Rough figures, taken from calculations and perturbed at random.

For reference, the approximate DFT (r2SCAN) upper-bound migration barrier for 3D percolation for vacancy-mediated As diffusion on the Si sublattice in orthorhombic nickel monosilicide (Pnma) is 2.00 eV.
Turning to WSi2N4 on SnS2 (remark: this method failed a lab check: barrier for holes), the approximate r2SCAN+rVV10 with HSE06 band edges valence band offset E_v(SnS2) − E_v(WSi2N4) amounts to -1.8 eV.
For reference, the approximate hybrid DFT (HSE06) complex binding energy (energy cost of separating the pair) for Fermi level at the valence band maximum for Si on Al's site next to Sr on La's site in rhombohedral LaAlO3 (R-3c) is about 0.26 eV.
The upper-bound migration barrier for 3D percolation that approximate DFT (r2SCAN) assigns to interstitial Au diffusion in AlN (aluminum nitride) (q = -1) is 2.3 eV.
Approximate DFT (r2SCAN) site energy w.r.t. the main interface site (substituting for Ge, 1st Si0.75Ge0.25 atomic layer) for nitrogen occupying Ge or Si lattice sites at the interface of Si0.75Ge0.25 on (110)-oriented silicon (areal density 1.19 × 10¹⁴ cm⁻²) (remark: another sort of site lies lower; the alloy is an ordered stand-in): about -0.05 eV.
Going by approximate r2SCAN+rVV10, the unrelaxed work of adhesion for the Pb(111)/monolayer α-In2Se3 (octahedral In down) contact should be about 0.1 J/m2.
When interstitial Pt diffusion in ordered zinc-blende InGaAs2 (P-4m2, q = 0) is treated with approximate DFT (r2SCAN), the migration barrier in all three dimensions is about 0.55 eV.
For reference, the approximate r2SCAN+rVV10 separation work for LaP(100)/YNiBi(100) is 1.02 J/m2.
The conduction band offset E_c(ZrSe2) − E_c(HfNBr) obtained with approximate r2SCAN+rVV10 with HSE06 band edges for a bilayer with ZrSe2 on top of HfNBr is -1.03 eV.
The short answer is that the approximate hybrid DFT (HSE06) change in the band offsets of AlAs relative to GaAs for Cl_i at the AlAs/GaAs(001) heterointerface (areal density 1.56 × 10¹⁴ cm⁻²) is 0.08 eV.
For vacancy-mediated N diffusion on the O sublattice in wurtzite beryllium oxide (P63mc, q = +1), approximate DFT (r2SCAN) gives the migration energy in the (0 0 1) plane as about 2.3 eV.
Method: approximate r2SCAN+rVV10; property: ideal work of separation (W_sep); structure: Pd(001)/Sr-terminated SrSnO3(010) (remark: this method failed a lab check: a work of adhesion's change between two substrates); value: about 1.1 J/m2.
As for interstitial F diffusion in β-gallium(III) oxide (C2/m, q = -1), the E_m along [0 1 0] with approximate hybrid DFT (HSE06) comes out at about 0.43 eV.
For vacancy-mediated Mg diffusion on the Ga sublattice in GaN (gallium nitride) (q = -4) (remark: The guest and the vacancy have formal charges of one sign, so they may repel, and be kept together only by the definition), the approximate DFT (r2SCAN) highest solute-jump saddle-point energy E_sp is 1.8 eV.
The approximate DFT (r2SCAN) data give the complex binding energy (energy cost of separating the pair) for (Cl_Se-In_Zn)^•• from Cl_Se^• + In_Zn^• for a Cl-for-Se substitution neighboring an In-for-Zn substitution in ZnSe (zinc selenide) as about -0.6 eV.
The most negative segregation energy obtained with approximate DFT (r2SCAN) for Hg dissolved in Cu at 650 K is about -0.70 eV.
Here the upper-bound migration barrier for 3D percolation for interstitial B diffusion in C54 titanium disilicide (Fddd) is given by approximate DFT (r2SCAN) as about 2.18 eV.
Approximate r2SCAN with HSE06 band edges predicts the Φ_Bp for Ni3Si/Si(100), with Ir segregation (remark: this method failed its lab check) to be about 0.11 eV.
